Task: estimate the ML-PBEsol result for Ca2Te5Cl2 (Cmcm).
Answer: K_0 33.9 GPa

Q: What does ML-r2SCAN give for AcBiOF4 (P3m1)?
A: The ΔH_f is -3.33 eV/atom.

Task: estimate the ML-r2SCAN+U result for a (001) slab of V3Y2O9 (No. 4).
Answer: specific surface energy 1.07 J/m2

Task: estimate the ML-r2SCAN result for Ba3Ga2GeAl (No. 44).
Answer: Drude plasma frequency 2.20 eV

Task: estimate the ML-r2SCAN and r2SCAN+rVV10 result for Be2HgMgTe4 (No. 121).
Answer: static k value 10.6

Q: What does ML-r2SCAN, quasi-harmonic to first order give for C15 Rh2Sr?
A: The mean linear thermal expansion coefficient at 300 K from r2SCAN is 12.7 ppm/°C.

Task: estimate the ML-r2SCAN and r2SCAN+rVV10 result for InAgOF2 (No. 62).
Answer: high-frequency dielectric constant ε_∞ 3.59

Task: estimate the ML-r2SCAN result for PtIr3S2O6 (No. 99) (remark: without LO-TO splitting).
Answer: highest-frequency Γ mode without LO–TO splitting 734 1/cm